monoclinic LaHfTaO6(111) surface in P2_1/m, monoclinic, from the bulk band edges by ML-DFT-r2SCAN → ionisation energy 6.94 eV
triclinic Ta2In7Co7Pd7S24(011) surface in P1, triclinic, from the bulk band edges by ML-DFT-HSE06 → ionisation energy 5.90 eV
triclinic MgSn2O5(2-21) surface in P-1, triclinic, from the bulk band edges by ML-DFT-HSE06 → ionisation energy 8.29 eV
rhombohedral ordered In1.75Ga0.25O3(10-11) surface in R-3, rhombohedral, from the bulk band edges by ML-DFT-HSE06 → ionisation energy 7.79 eV
triclinic K2Cu3Sn3Ge5O18(010) surface in P1, triclinic, from the bulk band edges by ML-DFT-HSE06 → ionisation energy 5.28 eV
hexagonal NaTaO2(10-11) surface in P6_3/mmc, hexagonal, from the bulk band edges by ML-DFT-r2SCAN → ionisation energy 3.21 eV
β-ZnC2O4(001) surface, from the bulk band edges by ML-DFT-HSE06 → ionisation energy 8.91 eV
orthorhombic FePb7Cl16(111) surface in Pmma, orthorhombic, from the bulk band edges by ML-r2SCAN+rVV10 → ionisation energy 6.14 eV
tetragonal Ba3P2(112) surface in I-42d, tetragonal, from the bulk band edges by ML-DFT-HSE06 → ionisation energy 2.51 eV
tetragonal ZnIrNbO6(110) surface in P4_2nm, tetragonal, from the bulk band edges by ML-DFT-HSE06 → ionisation energy 7.44 eV
monoclinic Li2HfO3(131) surface in C2/m, monoclinic, from the bulk band edges by ML-DFT-HSE06 → ionisation energy 7.01 eV
hexagonal Ca5V3O12Cl(11-20) surface in P6_3/m, hexagonal, from the bulk band edges by ML-DFT-HSE06 → ionisation energy 7.60 eV
orthorhombic Ag2CdSiS4(110) surface in Pna2_1, orthorhombic, from the bulk band edges by ML-DFT-HSE06 → ionisation energy 6.42 eV
monoclinic Bi2InS4Cl(001) surface in C2/m, monoclinic, from the bulk band edges by ML-r2SCAN+rVV10 → ionisation energy 6.98 eV
tetragonal Na3In6SbTe6S4(101) surface in I4/mcm, tetragonal, from the bulk band edges by ML-r2SCAN+rVV10 → ionisation energy 5.01 eV
rhombohedral ordered Ba0.5Sr0.5TiO3(11-23) surface in R3m, rhombohedral, from the bulk band edges by ML-DFT-HSE06 → ionisation energy 6.60 eV
monoclinic ordered LiBeGa3As2.5P1.5(010) surface in C2/c, monoclinic, from the bulk band edges by ML-DFT-HSE06 → ionisation energy 4.90 eV
orthorhombic ZnFeF4(010) surface in Cmmm, orthorhombic, from the bulk band edges by ML-DFT-HSE06 → ionisation energy 6.22 eV
monoclinic Ca3(PO4)2(11-2) surface in C2/c, monoclinic, from the bulk band edges by ML-DFT-r2SCAN → ionisation energy 7.07 eV
orthorhombic Lu3AlSe6(011) surface in Pnnm, orthorhombic, from the bulk band edges by ML-DFT-HSE06 → ionisation energy 6.23 eV
monoclinic ZnMnGe2O6(010) surface in C2/c, monoclinic, from the bulk band edges by ML-DFT-HSE06 → ionisation energy 6.59 eV
orthorhombic In2GeSe4(111) surface in Pnma, orthorhombic, from the bulk band edges by ML-DFT-r2SCAN → ionisation energy 5.41 eV
tetragonal NiV2O6(110) surface in P4_2/mnm, tetragonal, from the bulk band edges by ML-r2SCAN+U → ionisation energy 7.36 eV
trigonal YZrSbO6(10-12) surface in P-31c, trigonal, from the bulk band edges by ML-DFT-r2SCAN → ionisation energy 7.58 eV
SnAs2O3Cl8 in P-1, (100) surface, from the bulk band edges by ML-DFT-HSE06 → ionisation energy 8.40 eV
cubic Li2Te(211) surface in Fm-3m, cubic, from the bulk band edges by ML-DFT-HSE06 → ionisation energy 5.26 eV
triclinic C17H13N3O(111) surface in P-1, triclinic, from the bulk band edges by ML-r2SCAN+U → ionisation energy 5.58 eV
hexagonal Rb6ZnS4(11-20) surface in P6_3mc, hexagonal, from the bulk band edges by ML-DFT-HSE06 → ionisation energy 3.03 eV
MgZn3Te4 in Pmn21, (010) surface, from the bulk band edges by ML-DFT-HSE06 → ionisation energy 5.81 eV
triclinic MnCo(BO3)2(11-1) surface in P-1, triclinic, from the bulk band edges by ML-DFT-HSE06 → ionisation energy 7.95 eV
monoclinic Sb2Ge2O5(GeO3)2(011) surface in P2_1/c, monoclinic, from the bulk band edges by ML-DFT-r2SCAN → ionisation energy 6.87 eV
matsubaraite (Sr4Ti5Si4O22) in C2/m, monoclinic, (010) facet, from the bulk band edges by ML-DFT-r2SCAN → ionisation energy 7.31 eV